Learned estimates of DFT results:

crystal; symmetry; system; method; remark; result
triclinic Mg2N3Ta; #1; -; ML-r2SCAN meta-GGA; -; hole effective mass 0.97 m0
cubic Ca4MgRu; #216; calcium–magnesium anti-site defect pair, charge: 0; ML-r2SCAN meta-GGA; -; formation energy of a pair of neighbouring anti-site defects 0.63 eV
tetragonal GaLiMg2S4 (110); #121; -; ML-r2SCAN meta-GGA; -; ionization energy 6.52 eV
Ba3As14; R-3m; As on Ba's site, in the growth that favours it most; ML-r2SCAN+rVV10 with HSE06 band edges; further charges may be stable; formation energy with the Fermi level at midgap 1.14 eV
Au(111) on WO3(010) (monoclinic tungsten trioxide structure); -; -; ML-r2SCAN+rVV10; this method failed a lab check; W_sep 0.40 J m-2
BaNiIrI6; P312; -; ML-r2SCAN+U; -; K0 21.0 GPa
palladium; -; dilute solid solution of fluorine; ML-r2SCAN meta-GGA; -; heat of solution ΔH_sol from the pure element 0.16 eV
amorphous phosphorus-tellurium-selenium-sulfur (13 at.% P, 26 at.% Te, 46 at.% Se and 15 at.% S); -; -; ML-r2SCAN with HSE06's shift; "a learned potential made the glass; this method failed a lab check"; predicted Tauc gap 1.03 eV